# Estimates from a network trained on simulations for possibly hypothetical materials (not first-principles results)

Compound, Space group, Theory, Result
Ba2La3Sb3, P6_3/mcm, ML-r2SCAN+rVV10, "ħω_p,min 1.44 eV"
BaCa2BiP, Cmc2_1, ML-r2SCAN+rVV10, slope of E_g versus pressure -28 meV/GPa